Estimates, from a fitted model

For each compound: ML-estimated Debye temperature Θ_D [K]; ML-estimated formation enthalpy [eV/atom]; ML-estimated polycrystalline bulk modulus [GPa]
Nb0.72Fe0.08CoSb [F-43m] | 344, -0.33, 140
Cr2 Nb1 Si2 | 571, -0.46, 180
Ag2 Y1 [I4/mmm] | 255, -0.29, 78
Cd1 Ga1 | 175, -0.01, 55
Ca3 Ga7 Mg2 | 337, -0.40, 53
Mg5NdRh | 305, -0.31, 54
Cr4 Pd3 Se16 | 215, -0.45, 38
Ge1 Nb1 Ni2 | 235, -0.43, 180
Cu1 Eu1 Sn1 | 245, -0.57, 50
Ge1 La1 Rh1 | 231, -0.95, 100
Eu1 Ru1 Si1 | 244, -0.73, 58
Bi2 Ce1 Pt2 | 161, -0.73, 100
SrLa4Ga3CoO13 | 449, -2.99, 160
TbDyCePd3 | 180, -0.84, 80
Gd1 Pt1 Se1 | 214, -1.39, 100
Ga8 Y1 Yb4 | 265, -0.62, 71
YCdAsS | 269, -1.32, 65
O9 Sr3 Ta2 Zn1 | 364, -3.14, 150
HfMnNi2Sb2 [F-43m] | 289, -0.52, 100
Ge1 La1 Pt3 | 229, -0.96, 140
GdSr0.8Ba0.2NiS4 | 283, -1.71, 63
Ce1 Sn1 Zn1 | 262, -0.64, 62
Nb1 Ta1 V1 W1 Zr1 | 275, -0.08, 180
S4 Sn1 Zn2 | 276, -0.79, 44